Estimated by a model fitted to DFT

Formula, Space group, Case, Theory, Remark, Result
4H-silicon carbide, -, In–C complex (In_{Si}–C_{i}), surrogate HSE06, -, "pair binding energy (EF at the VBM, positive = bound) 1.01 eV"
A-type lanthanum(III) oxide, -, Hf–Ti complex (Hf_{La}–Ti_{La}), ML-predicted HSE06, -, "pair binding energy (Hf_{La}′ + Ti_{La}′ -> (Hf_{La}-Ti_{La})′′, positive = bound) 0.3 eV"
o-hafnium dioxide, Pca2_1, Mo–H complex (Mo_{Hf}–H_{i}), ML-predicted HSE06, -, "pair binding energy (Mo_{Hf}′′′ + H_{i}′ -> (Mo_{Hf}-H_{i})′′′′, positive = bound) 0.1 eV"
ZrSiO4, I41/amd, interstitial Cr next to interstitial K, ML-estimated HSE06, -, "pair binding energy (Cr_{i}^{×} + K_{i}′ -> (Cr_{i}-K_{i})′, positive = bound) 1.16 eV"
c-indium sesquioxide, -, N–Nb complex (N_{O}–Nb_{In}), estimated HSE06, -, "pair binding energy (EF at midgap, positive = bound) 0.32 eV"
low quartz (silicon dioxide), -, N–O complex (N_{O}–O_{i}), ML-predicted HSE06, shallow levels aren't counted, transition level (−1/−3) above Ev 6.1 eV
Al2O3, R-3c, "Ru migration by the interstitial mechanism, corundum, charge +4", ML-predicted HSE06, -, migration barrier 4.19 eV
InP (indium(III) phosphide), -, Cd–Li complex (Cd_{In}–Li_{i}), surrogate HSE06, -, "pair binding energy (neutral pair from neutral constituents, positive = bound) 1.78 eV"
wurtzite beryllia, P6_3mc, "diffusion of O-site S via O vacancies, charge state +2", ML-r2SCAN, -, migration barrier 2.78 eV
rutile stannic oxide, P4_2/mnm, Se–Zr complex (Se_{O}–Zr_{Sn}), ML-predicted HSE06, shallow levels aren't counted, transition level (+5/+4) above Ev 0.19 eV
LiTaO3, R3c, "Pt migration by the interstitial mechanism, rhombohedral, charge 0", ML-predicted r2SCAN, -, migration barrier 1.24 eV
cubic calcium fluoride, -, Cl–Zn complex (Cl_{F}–Zn_{Ca}), ML-HSE06, -, "pair binding energy (neutral pair from neutral constituents, positive = bound) 1.2 eV"
InGaZnO4 (IGZO), P2/m, "Li–W complex (Li_{Zn}–W_{Ga}), modeled as an ordered alloy", ML-predicted HSE06, shallow levels aren't counted, donor level (+1/0) above Ev 2.94 eV
GaAs (gallium(III) arsenide), -, In–Mn complex (In_{Ga}–Mn_{i}), ML-predicted HSE06, -, "pair binding energy (In_{Ga}^{×} + Mn_{i}^{•} -> (In_{Ga}-Mn_{i})^{•}, positive = bound) 0.11 eV"
ZnO (zinc(II) oxide), -, vacancy–K complex (V_{Zn}–K_{i}), ML-estimated HSE06, -, "pair binding energy (V_{Zn}′ + K_{i}^{•} -> (V_{Zn}-K_{i})^{×}, positive = bound) 1.83 eV"
m-zirconium oxide, -, C–Cu complex (C_{O}–Cu_{i}), estimated HSE06, -, "pair binding energy (EF at midgap, positive = bound) 0.17 eV"
rutile titania, -, complex of an Al atom occupying a Ti lattice site and vanadium in an interstitial position, ML-estimated HSE06, -, "pair binding energy (neutral pair from neutral constituents, positive = bound) 3.01 eV"
monoclinic gallia, -, F–N complex (F_{O}–N_{i}), ML-estimated HSE06, shallow levels aren't counted, triple donor level (+3/+2) above Ev 0.89 eV
α-quartz germanium oxide, P3_121, "interstitial W diffusion, charge state +4", ML-predicted r2SCAN, -, migration barrier 1.7 eV
Si (silicon), -, P–C complex (P_{Si}–C_{i}), ML-estimated HSE06, -, "pair binding energy (neutral pair from neutral constituents, positive = bound) 0.99 eV"
wurtzite AlN, P63mc, Ta on Al's site next to a vacancy of Al, estimated HSE06, -, "pair binding energy (Ta_{Al}^{••} + V_{Al}′′ -> (Ta_{Al}-V_{Al})^{×}, positive = bound) 2.82 eV"
tetragonal SrTiO3, I4/mcm, interstitial C next to interstitial F, estimated HSE06, shallow levels aren't counted, triple acceptor level (−2/−3) above Ev 3.31 eV
Ge (germanium), -, S–N complex (S_{Ge}–N_{i}), surrogate HSE06, shallow levels aren't counted, donor level (+1/0) above Ev 0.54 eV
GaSb (gallium antimonide), -, Ta–Ti complex (Ta_{Ga}–Ti_{Ga}), ML-HSE06, -, "pair binding energy (Ta_{Ga}^{×} + Ti_{Ga}^{•} -> (Ta_{Ga}-Ti_{Ga})^{•}, positive = bound) 0.07 eV"